{"compound": "ZnSnSe3", "space_group": "I-42d", "method": "ML-r²SCAN", "mean lattice thermal conductivity with one isotope of each element at 300 K by the Boltzmann equation in r2SCAN [W/(m K)]": 4.3}
{"compound": "Na₃Ca₂VO₆", "space_group": "P1̄", "system": "300 K", "method": "ML-r²SCAN", "isotopically pure lattice thermal conductivity [W/(m K)]": 2.80}
{"compound": "Li₂CrVS₄", "space_group": "C2/m", "system": "300 K", "method": "ML-r²SCAN", "isotopically pure lattice thermal conductivity [W/(m K)]": 5.0}
{"compound": "CePa₃Cu₄Sb₂Se₁₄", "space_group": "P3̄m1", "system": "300 K", "method": "ML-r2SCAN+rVV10", "isotopically pure lattice thermal conductivity [W/(m K)]": 1.10}
{"compound": "YbFCl", "space_group": "P4/nmm", "system": "at 300 K", "method": "ML-r²SCAN", "isotopically pure lattice thermal conductivity [W/(m K)]": 2.69}
{"compound": "La2PdSiO6", "space_group": "P1", "system": "at 300 K", "method": "ML-r²SCAN", "isotopically pure lattice thermal conductivity [W/(m K)]": 3.6}
{"compound": "NiMoF₆", "space_group": "R3̄", "system": "300 K", "method": "ML-r2SCAN+U", "isotopically pure lattice thermal conductivity [W/(m K)]": 6.2}
{"compound": "ScF3", "space_group": "P63/m", "system": "at 300 K", "method": "ML-r2SCAN+rVV10", "isotopically pure lattice thermal conductivity [W/(m K)]": 6.2}
{"compound": "Ca₂Sn₃O₈", "space_group": "C2/m", "method": "ML-r²SCAN", "mean lattice thermal conductivity with one isotope of each element at 300 K by the Boltzmann equation in r2SCAN [W/(m K)]": 11.0}
{"compound": "LiGdGe2N4", "space_group": "Pmn21", "method": "ML-r²SCAN", "mean lattice thermal conductivity with one isotope of each element at 300 K by the Boltzmann equation in r2SCAN [W/(m K)]": 14.9}
{"compound": "BeMnO₃", "space_group": "R3̄c", "system": "300 K", "method": "ML-r²SCAN", "isotopically pure lattice thermal conductivity [W/(m K)]": 35}
{"compound": "NiAu2F8", "space_group": "P21/c", "system": "at 300 K", "method": "ML-r2SCAN+U", "isotopically pure lattice thermal conductivity [W/(m K)]": 1.83}
{"compound": "Na3Ho3NiPdF16", "space_group": "I4/mcm", "system": "at 300 K", "method": "ML-r²SCAN", "isotopically pure lattice thermal conductivity [W/(m K)]": 1.62}
{"compound": "Sr4GaSbO8", "space_group": "Cmmm", "system": "at 300 K", "method": "ML-r²SCAN", "isotopically pure lattice thermal conductivity [W/(m K)]": 3.5}
{"compound": "CuHfF₆", "space_group": "P1̄", "system": "300 K", "method": "ML-r²SCAN", "isotopically pure lattice thermal conductivity [W/(m K)]": 2.37}
{"compound": "Na₇Li₆Y₃Ag₂As₈", "space_group": "P3̄m1", "system": "300 K", "method": "ML-r2SCAN+rVV10", "isotopically pure lattice thermal conductivity [W/(m K)]": 1.70}
{"compound": "botallackite (tribasic copper chloride)", "system": "300 K", "method": "ML-r2SCAN+U", "isotopically pure lattice thermal conductivity [W/(m K)]": 4.7}
{"compound": "Fe₂SnTeO₈", "space_group": "Cmmm", "system": "300 K", "method": "ML-r2SCAN+U", "isotopically pure lattice thermal conductivity [W/(m K)]": 21.3}
{"compound": "GdAlTeO6", "space_group": "P-421m", "method": "ML-r²SCAN", "mean lattice thermal conductivity with one isotope of each element at 300 K by the Boltzmann equation in r2SCAN [W/(m K)]": 10.8}
{"compound": "KBN₂H₆", "space_group": "P2₁", "system": "temperature: 300", "method": "ML-r²SCAN", "mean lattice thermal conductivity with one isotope of each element at 300 K by the Boltzmann equation in r2SCAN [W/(m K)]": 1.34}
{"compound": "Tl₃GaS₆", "space_group": "Cmc2₁", "method": "ML-r²SCAN", "mean lattice thermal conductivity with one isotope of each element at 300 K by the Boltzmann equation in r2SCAN [W/(m K)]": 0.47}
{"compound": "cubic K₂NaYF₆", "system": "temperature: 300", "method": "ML-r²SCAN", "mean lattice thermal conductivity with one isotope of each element at 300 K by the Boltzmann equation in r2SCAN [W/(m K)]": 0.99}
{"compound": "calcium telluride", "space_group": "Fm3̄m", "system": "temperature: 300", "method": "ML-r²SCAN", "mean lattice thermal conductivity with one isotope of each element at 300 K by the Boltzmann equation in r2SCAN [W/(m K)]": 12.2}
{"compound": "Cd5OS4", "space_group": "I-4", "system": "temperature: 300", "method": "ML-r2SCAN+rVV10", "mean lattice thermal conductivity with one isotope of each element at 300 K by the Boltzmann equation in r2SCAN [W/(m K)]": 5.6}
{"compound": "SrCaTeSe", "space_group": "Pmna", "system": "300 K", "method": "ML-r²SCAN", "isotopically pure lattice thermal conductivity [W/(m K)]": 5.4}
{"compound": "BaYGaO₄", "space_group": "P2₁2₁2₁", "system": "300 K", "method": "ML-r²SCAN", "isotopically pure lattice thermal conductivity [W/(m K)]": 2.62}
{"compound": "AgBe2GaTe4", "space_group": "I-42m", "method": "ML-r2SCAN+rVV10", "mean lattice thermal conductivity with one isotope of each element at 300 K by the Boltzmann equation in r2SCAN [W/(m K)]": 7.1}
{"compound": "Rb4MgP2", "space_group": "R-3m", "system": "temperature: 300", "method": "ML-r²SCAN", "mean lattice thermal conductivity with one isotope of each element at 300 K by the Boltzmann equation in r2SCAN [W/(m K)]": 0.94}
{"compound": "Rb₆InTe₄Cl", "space_group": "P6₃mc", "system": "300 K", "method": "ML-r2SCAN+rVV10", "isotopically pure lattice thermal conductivity [W/(m K)]": 0.34}
{"compound": "Mg₅₆GeSi₇N₄₈", "space_group": "F222", "system": "300 K", "method": "ML-r²SCAN", "isotopically pure lattice thermal conductivity [W/(m K)]": 9.3}
{"compound": "TlLa₃O₆", "space_group": "Cmc2₁", "method": "ML-r²SCAN", "mean lattice thermal conductivity with one isotope of each element at 300 K by the Boltzmann equation in r2SCAN [W/(m K)]": 2.84}
{"compound": "CaBeS₂", "space_group": "P2₁2₁2₁", "system": "temperature: 300", "method": "ML-r²SCAN", "mean lattice thermal conductivity with one isotope of each element at 300 K by the Boltzmann equation in r2SCAN [W/(m K)]": 2.97}